ML-r2SCAN gives ruthenium dissolved at low concentration in bcc elemental chromium a heat of solution with respect to the pure elemental solute of 0.4 eV.
ML-r2SCAN predicts that indium dissolved at low concentration in fcc elemental gallium has a heat of solution with respect to the pure elemental solute of 0.5 eV.
ML-r2SCAN gives copper dissolved at low concentration in bcc wolfram a heat of solution with respect to the pure elemental solute of 1.6 eV.
ML-r2SCAN gives a dilute Ru solute in Sn in I41/amd a heat of solution with respect to the pure elemental solute of 1.0 eV.
ML-r2SCAN gives nickel dissolved at low concentration in elemental magnesium in I41/amd a heat of solution with respect to the pure elemental solute of 0.3 eV.
ML-r²SCAN+rVV10 gives selenium dissolved at low concentration in elemental antimony in R-3m a heat of solution with respect to the pure elemental solute of -0.1 eV.
ML-r2SCAN predicts that tin dissolved at low concentration in metallic silver in P63/mmc has a heat of solution with respect to the pure elemental solute of 0.0 eV.